compound & symmetry & method & reflectance (550 nm) [%] \\
\hline
RhInSn & P6̄m2 & ML-r2SCAN meta-GGA & 49 \\
Ba₆Pu₂ON & Fm3̄m & ML-r2SCAN+rVV10 & 43 \\
YGa₃Ni & P2₁/m & ML-r2SCAN meta-GGA & 55 \\
Hf5Sc5Cu6 & P4/mmm & ML-r2SCAN meta-GGA & 51 \\
Pt6CuTe & C2/m & ML-r2SCAN meta-GGA & 65 \\
Y₂Ni₃Ga₂ & R3̄m & ML-r2SCAN meta-GGA & 52 \\
Y₅MgIn₆ & Immm & ML-r2SCAN meta-GGA & 59 \\
Fe₉Co₂PtSe₄S₈ & Pnma & ML-r2SCAN meta-GGA & 42 \\
ScMgZn4In2 & P4/mmm & ML-r2SCAN meta-GGA & 69 \\
LaGeSe & P4/nmm & ML-r2SCAN+rVV10 & 30 \\
Ti₅VZn₂Pt₆ & I4̄m2 & ML-r2SCAN meta-GGA & 55 \\
Y₄TiNbPS₃ & Pnma & ML-r2SCAN meta-GGA & 43 \\
Nb₃CMo₈ & Immm & ML-r2SCAN meta-GGA & 58 \\
ScNbZn₄ & R3m & ML-r2SCAN meta-GGA & 50 \\
GaSc₃Cu₈ & P3m1 & ML-r2SCAN meta-GGA & 57 \\
TiMn₂GaIr₄ & Cm & ML-r2SCAN meta-GGA & 54 \\
AuHf₆N₄ & Cmcm & ML-r2SCAN meta-GGA & 55 \\
Y₅NbRu₆ & Immm & ML-r2SCAN meta-GGA & 47 \\
BaSnPtGa & R3m & ML-r2SCAN+rVV10 & 43 \\
Ti₂Nb₆Ir & C2/m & ML-r2SCAN meta-GGA & 62 \\
Hf₄C₂SbS & P6̄m2 & ML-r2SCAN meta-GGA & 53 \\
Sr2NiIr3Ge4 & P-4m2 & ML-r2SCAN meta-GGA & 54 \\
ZrPdAu & I4mm & ML-r2SCAN meta-GGA & 44 \\
Ca₂PtCuN & P4/mmm & ML-r2SCAN meta-GGA & 50 \\
Ca₄Hf₁₈Zn₃Ga₆Pd₂ & P4/mmm & ML-r2SCAN meta-GGA & 53 \\
In6YAs8 & Fm-3m & ML-r2SCAN+rVV10 & 42 \\
PdZn5 & Cmmm & ML-r2SCAN meta-GGA & 71 \\
Ca3Mg7Lu4 & C2/m & ML-r2SCAN meta-GGA & 63 \\
Pt3SbGe & R-3m & ML-r2SCAN meta-GGA & 60 \\
Y₃ZrAg₂ & P4/mmm & ML-r2SCAN meta-GGA & 52 \\
AcMn₂B₂N & I4/mmm & ML-r2SCAN meta-GGA & 46 \\
CuGe₂Se₄ & P4̄2m & ML-r2SCAN+rVV10 & 28 \\